Machine-learning estimates, not calculations

compound  symmetry  system  functional  remark  result
AlN  P63mc  Hf migration by the interstitial mechanism, wurtzite, charge +4  ML-HSE06  -  migration barrier 1.86 eV
MgO  Fm-3m  Cl on O's site next to I on O's site  estimated HSE06  -  E_bind (neutral defects, positive = bound) 1.33 eV
wurtzite gallium nitride  P63mc  Ca–Ti defect pair (CaGa–TiGa)  ML-estimated HSE06  -  E_bind (neutral defects, positive = bound) 3.1 eV
4H-silicon carbide  -  Cl–Sc defect pair (ClC–ScSi)  ML-predicted HSE06  shallow levels aren't counted  (−/2−) CTL above the VBM 3.11 eV
cubic Sc2O3  Ia-3  N on O's site next to interstitial Co  ML-estimated HSE06  shallow levels aren't counted  (7+/6+) CTL below the CBM 5.44 eV
rhombohedral yttrium oxyfluoride  -  Cr diffusing interstitially, singly positive  ML-predicted r2SCAN  -  migration barrier 1.48 eV
rutile germania  -  Al–Mn defect pair (AlGe–MnGe)  surrogate HSE06  -  E_bind (neutral defects, positive = bound) 1.54 eV
monoclinic HfO2  P21/c  interstitial Cu next to interstitial Li  ML-predicted HSE06  -  E_bind (neutral defects, positive = bound) 1.39 eV